Output of a DFT surrogate for possibly hypothetical materials (not calculations):

Within ML-r2SCAN with HSE06 band edges, the ZnO(10$\bar{1}$0)/Y interface (remark: this method failed a lab check) is found to have an electron Schottky barrier of -0.1 eV.